Estimates for ideal, clean interfaces

estimated r²SCAN+rVV10 predicts that Pm-3m MgPd(111) on P-3m1 Ni2In3(01-11) has a work of separation W_sep of 2.41 J/m^2.

estimated r²SCAN+rVV10 gives an orthorhombic Ru2Si(100)/tetragonal TaP(103) junction a work of separation W_sep of 4.31 J/m^2.